* Li₃Na₄Cs₄Sb₄ (space group Aea2, orthorhombic): ML-r2SCAN meta-GGA (remark: without LO-TO splitting) highest-frequency Γ mode without LO–TO splitting 352 cm-1
* NiCoMnMo4B7N7Se2As6Cl6 (space group P-3), (10-13) surface: ML-r2SCAN+rVV10 ionization potential 5.12 eV
* amorphous Al₂O₃-SiO₂-ZrO₂ (33.8 mol% ZrO₂ and 29.9 mol% Al₂O₃, balance SiO₂): ML-r2SCAN with HSE06's shift (remark: a learned potential made the glass; this method failed a lab check) predicted Tauc gap 5.62 eV
* SrAgScS3 (space group P21/m): ML-r2SCAN meta-GGA (remark: without LO-TO splitting) highest-frequency Γ mode without LO–TO splitting 323 cm-1